{"compound": "Al0.75Ga0.25As0.8125P0.1875/Hg0.3125Cd0.0625Mg0.625S grown on AlAs0.5Sb0.5(001)", "method": "ML-HSE06 + SOC", "estimated E_g(Hg0.3125Cd0.0625Mg0.625S) [eV]": 2.3}
{"compound": "In0.25Al0.125Ga0.625N/In0.25Al0.6875Ga0.0625N grown on GaN(10−10)", "method": "ML-HSE06 + SOC", "estimated E_g(In0.25Al0.6875Ga0.0625N) [eV]": 3.5}
{"compound": "In0.125Ga0.875As0.125P0.875/aluminum phosphide grown on AlAs0.55Sb0.45(001)", "method": "ML-HSE06 + SOC", "estimated E_g(AlP) [eV]": 1.3}
{"compound": "In0.3125Ga0.6875P/GaAs0.125P0.875 on GaAs(001)", "method": "ML-HSE06 + SOC", "estimated E_g(GaAs0.125P0.875) [eV]": 1.6}
{"compound": "Hg0.25Zn0.625Cd0.125S/Si0.125Ge0.84375Sn0.03125 grown on GaAs(001)", "method": "ML-HSE06 + SOC", "estimated E_g(Si0.125Ge0.84375Sn0.03125) [eV]": 0.7}
{"compound": "AlP0.8125Sb0.1875/In0.125Ga0.875As0.3125Sb0.6875 on GaAs(001)", "method": "ML-HSE06 + SOC", "estimated E_g(In0.125Ga0.875As0.3125Sb0.6875) [eV]": 0.53}
{"compound": "silicon/Ge0.03125Si0.96875 grown on Sn(001)", "method": "ML-HSE06 + SOC", "estimated E_g(Si0.96875Ge0.03125) [eV]": 0.12}
{"compound": "Hg0.4375Mg0.5625Se/In0.5625Al0.4375As on Hg0.1875Cd0.8125Te(110)", "method": "ML-HSE06 + SOC", "estimated E_g(In0.5625Al0.4375As) [eV]": 0.25}
{"compound": "aluminum phosphide/Mg0.1875Cd0.8125Se grown on GaSb(110)", "method": "ML-HSE06 + SOC", "estimated E_g(Cd0.8125Mg0.1875Se) [eV]": 1.7}
{"compound": "indium arsenide/Al0.3125Ga0.6875As0.5Sb0.5 grown on InAs(001)", "method": "ML-HSE06 + SOC", "estimated E_g(Al0.3125Ga0.6875As0.5Sb0.5) [eV]": 0.7}
{"compound": "Al0.5In0.5As/In0.75Al0.25As0.625P0.375 grown on InSb(110)", "method": "ML-HSE06 + SOC", "estimated E_g(In0.75Al0.25As0.625P0.375) [eV]": 0.18}
{"compound": "MgTe0.375Se0.625/Al0.5In0.5As grown on GaSb(001)", "method": "ML-HSE06 + SOC", "estimated E_g(In0.5Al0.5As) [eV]": 1.0}
{"compound": "AlAs0.125Sb0.875/InAs0.8125Sb0.1875 on GaAs(001)", "method": "ML-HSE06 + SOC", "estimated E_g(InAs0.8125Sb0.1875) [eV]": 0.15}
{"compound": "GaAs0.25P0.5Sb0.25/Hg0.1875Cd0.125Mg0.6875Se on GaAs(110)", "method": "ML-HSE06 + SOC", "estimated E_g(Hg0.1875Cd0.125Mg0.6875Se) [eV]": 2.1}
{"compound": "Ga0.5625Al0.4375Sb/InSb0.375P0.625 grown on InSb(001)", "method": "ML-HSE06 + SOC", "estimated E_g(InP0.625Sb0.375) [eV]": 0.14}
{"compound": "indium phosphide/In0.8125Al0.1875As0.75P0.25 grown on GaAs(001)", "method": "ML-HSE06 + SOC", "estimated E_g(In0.8125Al0.1875As0.75P0.25) [eV]": 1.0}
{"compound": "Al0.9375Ga0.0625As0.3125P0.6875/indium phosphide grown on GaAs0.8125Sb0.1875(001)", "method": "ML-HSE06 + SOC", "estimated E_g(InP) [eV]": 1.4}
{"compound": "Al0.5Ga0.5As0.9375Sb0.0625/In0.125Al0.125Ga0.75As0.8125P0.1875 grown on GaAs(001)", "method": "ML-HSE06 + SOC", "estimated E_g(In0.125Al0.125Ga0.75As0.8125P0.1875) [eV]": 1.5}
{"compound": "ZnTe0.875S0.125/In0.375Al0.625As0.75Sb0.25 grown on GaSb(001)", "method": "ML-HSE06 + SOC", "estimated E_g(In0.375Al0.625As0.75Sb0.25) [eV]": 1.1}
{"compound": "InSb0.3125P0.6875/Al0.625Ga0.375As0.375Sb0.625 grown on InAs0.1875P0.8125(001)", "method": "ML-HSE06 + SOC", "estimated E_g(Al0.625Ga0.375As0.375Sb0.625) [eV]": 1.4}
{"compound": "Hg0.25Mg0.75Se0.8125Te0.1875/Zn0.5625Cd0.1875Mg0.25Se grown on GaSb(110)", "method": "ML-HSE06 + SOC", "estimated E_g(Zn0.5625Cd0.1875Mg0.25Se) [eV]": 1.6}
{"compound": "Ga0.8125Al0.1875Sb/In0.5625Al0.1875Ga0.25As grown on InAs(001)", "method": "ML-HSE06 + SOC", "estimated E_g(In0.5625Al0.1875Ga0.25As) [eV]": 0.52}
{"compound": "Ge0.25Si0.75/Ge0.34375Si0.65625 grown on Si0.5Ge0.5(110)", "method": "ML-HSE06 + SOC", "estimated E_g(Si0.65625Ge0.34375) [eV]": 1.0}
{"compound": "Ga0.1875In0.8125As/Al0.6875In0.3125As grown on GaSb(001)", "method": "ML-HSE06 + SOC", "estimated E_g(In0.3125Al0.6875As) [eV]": 1.1}